1. Ca₃ZnNi₂Sb₂As₄O₂₁ in Cm, #8: ML-r²SCAN+U estimated bandgap 2.45 eV
2. AlZnPIr₂S₄ in Pca2₁, #29: ML-r2SCAN meta-GGA (remark: without LO-TO splitting) highest-frequency Γ mode without LO–TO splitting 516 cm⁻¹
3. amorphous Pb94Zr6 oxide: ML-r²SCAN+rVV10 (remark: a learned potential made the glass) energy of formation -1.40 eV per atom
4. MnI2 in R-3m, (0001) surface: ML-r²SCAN+rVV10 γ_surf 0.09 J/m²